Learned estimates of DFT results (not calculations)

P-3m1 SnSe2(0001) on Fm-3m Mg2Si(111) | ML-r2SCAN+rVV10 | minimum distance across the interface d_min: 2.6 Å